AsSbS glass (atomic ratio As:Sb:S = 50:12:38) by ML-r²SCAN with HSE06's shift (remark: a learned potential made the glass; this method failed a lab check) → estimated Tauc gap 1.31 eV
La2Fe2S5 [Cmc21] by ML-HSE06 → electronic dielectric constant 7.68
a-HfO2 covered by LuIn by ML-r2SCAN (remark: a learned potential made the glass; this method failed a lab check) → Φm,eff 3.34 eV
GeSiSb glass (atomic ratio Ge:Si:Sb = 24:44:32) by ML-r²SCAN+rVV10 (remark: a learned potential made the glass) → ΔEf 0.20 eV atom⁻¹